About these data: all values are estimated by a machine-learned model of the named method and are neither calculated nor measured. Some random noise has been added.

For the Er5Si3/SiGe(100) heterointerface hosting S at an interstitial site (remark: an idealized interface), the bulk-to-interface transfer energy (dopant energy at the best interface site minus that in the semiconductor) expected from surrogate DFT-r2SCAN is -6.3 eV.
Surrogate DFT-r2SCAN puts the segregation energy (negative when the best interface site is more stable than a site inside the semiconductor) for In substituting for Si in the interfacial region of amorphous Zr0.9Y0.1O1.95/Si(100) (remark: an idealized interface; a learned potential made the glass) at -0.2 eV.
The surrogate DFT-HSE06 value of the pair binding energy (positive = bound) for neutral pair from neutral constituents for a substitutional O impurity next to the Pt interstitial in Si-I is about 2.68 eV.
Question: For the Cu(111)/Sc-terminated aluminium diboride-type ScB2(0001) boundary decorated with 2.6 Mn atoms per square nanometre (remark: this method has passed no lab check, and failed one on pairs that react), what is the relaxed separation work in surrogate r2SCAN+rVV10? Answer: 3.62 J/m^2.
For the segregation energy (final minus initial energy as the dopant leaves the semiconductor interior for the best interface site) for an extra Zr atom between lattice sites located at the Si(110)/TaGe2 boundary (remark: an idealized interface), the surrogate DFT-r2SCAN value is -2.8 eV.
In the case of a film of TiAl(101) on Ti-terminated Mn5Si3-type Ti5Si3(10-11) with 6.6 S atoms per square nanometre at the interface (remark: not checked against measurements), the work of separation (relaxed separated slabs minus the joined interface, per unit area, with the impurity on its preferred side) from surrogate DFT-r2SCAN is 1.6 J/m^2.
Modelling a complex of an interstitial vanadium atom and a substitutional S impurity at the O site in beta-Ga$_2$O$_3$ (C2/m) with surrogate DFT-HSE06, one finds that the binding energy (positive if they attract) (between neutral defects) is about -0.5 eV.
The entry for the complex formed when Zr at an interstitial site joins a vacancy with three Be on neighbouring lattice sites in α-germanium records the surrogate DFT-HSE06 attachment energy (one extra neutral interstitial joining a neutral cluster, positive if bound) as 2.5 eV.
Property: relaxed film-substrate work of separation; system: the W(110)/anti-CdI2-type Ta2C(01-11) boundary decorated with H at 0.75 monolayer coverage (remark: not checked against measurements); surrogate DFT-r2SCAN value: about 2.9 J/m^2.
Next is the RuAl(110)/ζ-Fe2N-type Mo2C(111) interface after the addition of 8.2e14 H atoms per square centimetre (remark: this method has passed no lab check, and failed one on pairs that react), where surrogate r2SCAN+rVV10 puts the impurity-modified work of separation at about 2.8 J/m^2.
Property: dopant segregation energy; system: Ni at an interstitial site sitting between the Cd film and the Si(110) surface (remark: an idealized interface); surrogate DFT-r2SCAN value: -0.5 eV.
Note that the surrogate DFT-r2SCAN interface segregation energy (lowest-energy interface site minus semiconductor bulk site) for an interstitial O atom where Zr3In meets Si(100) (remark: an idealized interface) is -0.8 eV.
